Predictions of a model fitted to DFT for materials that may not exist (not first-principles results):

formula	space group	method	bulk modulus [GPa]
monoclinic AsSc4Te3	#13	ML-r²SCAN+rVV10	72
cubic Au3Co8Nb3Zn	#216	ML-r2SCAN	183
tetragonal Cd2GaLiTe4	#121	ML-r²SCAN+rVV10	36
AlCo2CuNi	Cmm2	ML-r2SCAN	179
rhombohedral CsFe3O10V2	#146	ML-r²SCAN+U	70
hexagonal Ge3Ho2Ru	#194	ML-r2SCAN	112
tetragonal AlFeGa2Hf7	#139	ML-PBEsol	126
MgHf3B8	P6/mmm	ML-r2SCAN	221
tetragonal FeGe4Mn2Sm2W	#115	ML-r2SCAN	102
cubic Al34Ga17Sc6	#227	ML-r2SCAN	86
tetragonal MnS2Sn	#140	ML-r2SCAN	40
Li4UF8	Pnma	ML-r²SCAN+U	58
tetragonal Al2As10Cd2Ga2Si5	#139	ML-r2SCAN	65
orthorhombic CoRhY2Zn	#44	ML-r2SCAN	97
tetragonal CoFe6Ga	#123	ML-r2SCAN	176
tetragonal Ge2Pd9Ta	#123	ML-r2SCAN	189